Estimated by a model fitted to DFT

ML-HSE06 predicts that Cl substituting for N adjacent to Zn occupying one Si site in Si2N2O (Cmc21) has a binding energy of the pair in charge state +1 of 2.78 eV. ML-estimated HSE06 predicts that a single Ca atom replacing Ge adjacent to Ga substituting for Ge in rutile GeO2 (P42/mnm) has a binding energy of the neutral pair of 0.9 eV. ML-HSE06 gives Cr at an interstitial site paired with Sn on the Si sublattice at nearest-neighbour distance in β-Si3N4 a binding energy (positive if they attract) (Sn_Si(-2) + Cr_i(+1) → Sn_Si–Cr_i(-1)) of 2.31 eV. ML-estimated HSE06 predicts that Ca at a site normally held by Ga and the V_Ga defect on neighbouring sites in monoclinic Ga2O3 has a E_B (neutral) of 1.84 eV. ML-HSE06 predicts that Ag on B's site next to interstitial O in cubic BN has a binding energy for Ag_B(+1) + O_i(0) → Ag_B–O_i(+1) of 1.07 eV. ML-predicted HSE06 predicts that O on As's site next to interstitial Ga in In0.5Ga0.5As, with In and Ga in alternate (001) planes (the real alloy is mostly random) has a binding energy (positive if they attract) (Fermi level at mid-gap) of 0.45 eV. estimated HSE06 predicts that a vacancy of Zr next to a vacancy of Zr in monoclinic ZrO2 (P21/c) has a pair binding energy for a Fermi level at mid-gap of -1.11 eV. surrogate HSE06 predicts that a complex of Mg at a Ga site and a Mn interstitial in crystalline InGaZnO4, with Ga and Zn ordered in rows has a Fermi-level-dependent binding energy at mid-gap of 1.1 eV. estimated HSE06 gives the Si_Ga substitutional defect and the Ga monovacancy side by side in wurtzite GaN (P63mc) a binding energy for E_F pinned at the conduction band's bottom of 1.57 eV. ML-HSE06 gives Al on the Ga site next to Ti on the Ga site in zinc-blende GaP (F-43m) a binding energy with the Fermi level at the valence band's top of 0 eV. ML-predicted HSE06 gives a complex of Ga replacing a La atom and Si replacing a La atom in hexagonal La2O3 a binding energy (positive if they attract) (Ga_La(-2) + Si_La(-1) → Ga_La–Si_La(-3)) of 0.44 eV. ML-HSE06 gives the Ga_Al-H_i complex in zinc-blende AlAs (F-43m) a binding energy with pair and constituents neutral of 0.07 eV.